formula, symmetry, theory, remark, result
a-Zr52Mo48 (at.%), -, ML-r2SCAN meta-GGA, a learned potential made the glass, density 7.92 g/cm³
Sc2HfIn2Sn4, Cmmm, ML-r2SCAN meta-GGA, -, plasma frequency 4.55 eV
Ce2Tl4H3F9, Pmma, ML-HSE06 hybrid DFT, -, predicted band gap 2.83 eV
MgO(100)/CoCr2O4(111) stack, -, ML-r²SCAN+rVV10 with HSE06 band edges, -, valence offset (film less substrate) -1.09 eV